Surrogate-model predictions for known or invented materials (not first-principles results)

ML-DFT (r2SCAN) predicts that Nb5Zn2Si16Sn2Mo4W3 (Pmmm) has a modulus of elasticity of 329 GPa.
ML-DFT (r2SCAN) gives Mg2Ti2Al3Si10Ni3 (Ibam) a modulus of elasticity of 182 GPa.
ML-DFT (r2SCAN) predicts that PdGeCuAl (Pmmm) has a modulus of elasticity of 97 GPa.
ML-DFT (r2SCAN) predicts that Cd8Sn4Ge3SiP16 (I-4) has a modulus of elasticity of 90 GPa.
ML-r2SCAN+rVV10 predicts that K3ScTe3 (P213) has a modulus of elasticity of 19.1 GPa.
ML-DFT (r2SCAN) predicts that KCdO4 (I41/a) has a modulus of elasticity of 31.4 GPa.
ML-DFT (r2SCAN) gives V4SbLi2Ga (P-6m2) a modulus of elasticity of 111 GPa.
ML-DFT (r2SCAN) predicts that Zn3NbIn2 (P-3m1) has a modulus of elasticity of 130 GPa.